Wherever a method is named below, the value is a machine-learned estimate of what it would give, not a calculation or measurement. Some random noise has been added.

If estimated DFT-HSE06 is used for Ni(Ge)-Zr(Ge) in diamond-cubic Ge, the resulting binding energy Eb (neutral pair from neutral constituents, > 0 is attractive) is 1.5 eV.
Method: estimated DFT-HSE06; property: binding energy of the complex (neutral pair from neutral constituents, energy released on pairing); structure: interstitial Pt next to interstitial Ru in zinc-blende SiGe (F-43m, an ordered alloy); value: 1.18 eV.
[estimated DFT-HSE06] The pair binding energy (energy cost of separating the pair) for neutral pair from neutral constituents for the Pt–Au complex (Pt_Si–Au_i) in diamond cubic Si is 1.57 eV.
Entry for Te on Si's site next to interstitial S in diamond cubic Si (Fd-3m): estimated DFT-HSE06 binding energy (positive if they attract) (between neutral defects) = 1.0 eV.
[estimated DFT-r2SCAN] The minimum segregation energy (interface minus semiconductor interior, at the most favourable site) for Se on a host lattice site at an interface site in the ScSi/Ge(110) stack (remark: an idealized interface) is -2.45 eV.
